Machine-learning estimates, not calculations

Formula; Symmetry; Case; Method; Remark; Result
zinc-blende Si0.5Ge0.5; -; Ba(Si)–Sc(Si) center, an ordered alloy; surrogate HSE06; -; binding energy of the complex (positive means attraction) for Ba(Si)^{0} + Sc(Si)^{-} → (Ba(Si)–Sc(Si))^{-} 0.27 eV
monoclinic HfO2; -; B(Hf)–Ta(Hf) center; ML-predicted HSE06; shallow levels aren't counted; (0/-) thermodynamic transition level above the valence band edge 4.78 eV
β-Ga2O3; -; diffusion of the As(Ga)-Va(Ga) complex, triply negative; ML-r2SCAN; -; migration barrier 2.69 eV
2H-WS2; P63/mmc, #194; Re(W)–F(i) center; ML-predicted HSE06; shallow levels aren't counted; (0/-) thermodynamic transition level above the valence band edge 1.48 eV
BN; F-43m, #216; S(N)–Sc(B) center; estimated HSE06; -; binding energy of the complex (positive means attraction) for S(N)^{+} + Sc(B)^{0} → (S(N)–Sc(B))^{+} -0.4 eV
wurtzite GaN; P63mc, #186; C(Ga)–Li(i) center; estimated HSE06; shallow levels aren't counted; (2+/+) thermodynamic transition level above the valence band edge 2.86 eV
cubic Y2O3; Ia-3; Ti on Y's site next to Zr on Y's site; estimated HSE06; -; binding energy of the complex (positive means attraction) for neutral pair from neutral constituents 0.58 eV
rutile SnO2; -; Ca(Sn)–H(i) center; estimated HSE06; -; binding energy of the complex (positive means attraction) for neutral pair from neutral constituents 3.09 eV
β-SiC; -; Mo(C)–Zn(Si) center; ML-predicted HSE06; shallow levels aren't counted; (+/0) thermodynamic transition level above the valence band edge 0.32 eV
wurtzite AlN; P63mc, #186; Ca(Al)–Mn(Al) center; ML-estimated HSE06; -; binding energy of the complex (positive means attraction) for Ca(Al)^{-} + Mn(Al)^{-} → (Ca(Al)–Mn(Al))^{2-} -0.51 eV
m-ZrO2; -; Ge(Zr)–W(Zr) center; ML-predicted HSE06; -; binding energy of the complex (positive means attraction) for Ge(Zr)^{2-} + W(Zr)^{-} → (Ge(Zr)–W(Zr))^{3-} -0.25 eV
Ge-I; -; B(Ge)–Li(Ge) center; estimated HSE06; -; binding energy of the complex (positive means attraction) for neutral pair from neutral constituents 0.23 eV